Rough figures, taken from calculations and perturbed at random.

When GaAs/Ge0.96875Sn0.03125 on GaAs(110) (remark: this method failed a lab check: barrier for electrons) is treated with approximate HSE06 + SOC, the electron barrier from the first layer into the second is -0.04 eV.
The approximate hybrid DFT (HSE06) value of the segregation energy (from the interior of GaN) for Sn in place of Al or Ga at the interface of Al0.25Ga0.75N on GaN(0001) (2.85×10¹⁴ per cm²) is 0.08 eV.
For reference, the approximate DFT (r2SCAN) migration barrier (in all three dimensions) for V_Zn-mediated Na_Zn diffusion in zinc selenide (-3 charge state) (remark: The guest and the vacancy have formal charges of one sign, so they may repel, and be kept together only by the definition; In r2SCAN a form with the empty site further from the guest, or the host further rearranged, lies up to 0.2 eV below the lowest compact form; The r2SCAN search in 128 sites also met a path whose top is at only about 1.0 eV) is about 1.7 eV.
The binding energy (positive if they attract) (B_C(0) + N_C(+1) → B_C–N_C(+1)) obtained with approximate hybrid DFT (HSE06) for N on the C site paired with B on the C site (NC–BC) in 4H-silicon carbide is 0.42 eV.
The approximate r2SCAN (Ansatz, on a learned potential's structure, mesh ang: 24) segregation energy per defect for a Σ = 3 (112) boundary in tungsten with P_W at the site of large free volume is -0.82 eV.
The approximate DFT (r2SCAN) data give the lowest energy found relative to the nearest pair (charge +3, 4.83 Å apart) for an O vacancy paired with Ta on the Sn site (VO–TaSn) in rutile tin dioxide as about -0.44 eV.
Going by approximate hybrid DFT (HSE06), the binding energy (positive if they attract) (between neutral defects) for Sc on the Al site paired with Ga on the Al site (ScAl–GaAl) in aluminum nitride should be about 0.1 eV.
Next is P on Si's site next to P on Si's site in alpha-quartz SiO2 (P3221), where approximate PBE0 puts the binding energy (positive if they attract) (P_Si(+1) + P_Si(+1) → P_Si–P_Si(+2)) at about -1.64 eV.
Within the approximate HSE06 + SOC approximation, the shift of the electron barrier for Al_Si in the film at the a-Ti0.50(Si,Ge)0.50/Si0.5Ge0.5 interface (sample 11, site 1, coordination: 2 Ge, 2 Si) takes the value 0.12 eV.
For Ta migration by the interstitial mechanism in Si2N2O (Cmc21, orthorhombic, charge +2, unpaired electrons: 3), the migration barrier (along [0 0 1]) expected from approximate DFT (r2SCAN) is about 1.03 eV.
For P6222 CrSi2(10-10) on P42/mnm TiO2(110), we find the approximate r2SCAN+rVV10 work of separation to be 1.68 J/m².
Within approximate DFT (r2SCAN), the segregation energy (from the interior of GaAs) for the In0.25Ga0.75As/GaAs(001) heterostructure with an interfacial As atom replaced by Bi (at a coverage of 0.78 × 10¹⁴ atoms cm⁻²) comes to 0.01 eV.
At the approximate hybrid DFT (HSE06) level, the metastable transition level above valence band (0/-1) for Zr on the Sc site paired with N on the O site (ZrSc–NO) in cubic scandium oxide is about 5.60 eV.
The short answer is that the approximate DFT (r2SCAN) segregation energy (from the interior of Si0.5Ge0.5) for Te incorporated on Ge or Si sites at the boundary between the Si0.5Ge0.5 layer and the underlying Si(110) (at a coverage of 1.19 × 10¹⁴ atoms cm⁻²) (remark: the alloy is an ordered stand-in) is about 0.00 eV.
The segregation energy at the deepest site that approximate DFT (r2SCAN) assigns to H-doped Ta at 500 K is -0.10 eV.
According to approximate r2SCAN+rVV10 with HSE06 band edges, the conduction offset (film less substrate) for SnTe (100) [Fm-3m] with a ZrSe2 (0001) [P-3m1] overlayer equals 0.42 eV.
In approximate r2SCAN with HSE06 band edges, the electron barrier associated with MoN on AlGaN2(10-10) (remark: this method failed its lab check) is about 1.6 eV.
